orthorhombic TaY₃O₇ (space group Pnma) was studied in ML-HSE06 hybrid DFT, where its estimated minimum direct band gap with spin-orbit coupling equals 5.1 eV.
cubic PdRb₂H₆ (space group Fm-3m) was studied in ML-HSE06 hybrid DFT, where its estimated minimum direct band gap with spin-orbit coupling equals 4.7 eV.